Learned estimates of DFT results

[ML-r2SCAN] CoAg–amorphous ZrO2 interface (remark: a learned potential made the glass; this method failed a lab check): eWF = 4.10 eV